## TaCu5Te2 in Cmmm, #65, (110) surface plane
ML-RPBE results
RPBE-calculated nitrogen adsorption energy ΔE_N*: 0.58 eV

## Na2Pd3Sn in R-3m, #166, (11-20) surface plane
ML-RPBE results
RPBE-calculated hydrogen adsorption energy ΔE_H*: -0.35 eV

## SrPdIn2 in Cmcm, #63, (131) surface plane
an ML model of the study of adsorption in HSE06+D4 (starting from r2SCAN's structures) results
adsorption energy E_ads of CO calculated using HSE06 with the D4 dispersion correction: -0.93 eV

## Sc10C3Bi4 in I4/mmm, #139, (213) surface plane
an ML model of the study of adsorption in HSE06 (starting from r2SCAN's structures) results
adsorption energy E_ads of OH calculated with the HSE06 hybrid functional: -2.60 eV

## Ba7SrSbP3 in P6/m, #175, (20-21) surface plane
ML-RPBE results
RPBE-calculated nitrogen adsorption energy ΔE_N*: -0.68 eV

## Tm2CO5 in P2_1/c, #14, (11-2) surface plane
ML-RPBE results
RPBE adsorption energy of OH: 1.54 eV

## Li8La7Ge10 in Cmmm, #65, (151) surface plane
ML-RPBE results
RPBE-calculated hydrogen adsorption energy ΔE_H*: -0.54 eV

## ordered Zn0.2Hg0.8Te in I-4m2, #119, (1110) surface plane
ML-r2SCAN results
hydrogen adsorption energy calculated with the r²SCAN functional: 0.94 eV

## Hf4MoIr3 in I4/mmm, (001) surface
ML-r2SCAN results
nitrogen adsorption energy calculated with the r²SCAN functional: -2.04 eV

## Y2Se3 in Fddd, #70, (010) surface plane
an ML model of the study of adsorption in HSE06 (starting from r2SCAN's structures) results
adsorption energy E_ads of OH calculated with the HSE06 hybrid functional: 0.45 eV

## Pd7PtIn2Ga2 in Pmm2, #25, (001) surface plane
ML-RPBE results
RPBE adsorption energy of CO: -0.95 eV

## CdF3S6 in R-3, #148, (0001) surface plane
ML-r2SCAN results
fluorine adsorption energy calculated with the r²SCAN functional: 0.62 eV

## RhZnGa in Pmmm, #47, (121) surface plane
an ML model of the study of adsorption in HSE06+D4 (starting from r2SCAN+rVV10's structures) results
O adsorption energy (HSE06+D4): 0.32 eV

## LaAg2Si2 in I4/mmm, #139, (211) surface plane
ML-BEEF-vdW, on RPBE's structures results
adsorption energy ΔE_O calculated with the BEEF-vdW functional: -1.55 eV

## CaB12 in R-3m, #166, (01-12) surface plane
an ML model of the study of adsorption in HSE06 (starting from r2SCAN+rVV10's structures) results
HSE06 ΔE_ads(S): -2.28 eV

## Bi2TeS2 in R3m, #160, (11-20) surface plane
an ML model of the study of adsorption in HSE06 (starting from r2SCAN's structures) results
HSE06 ΔE_ads(H): 0.42 eV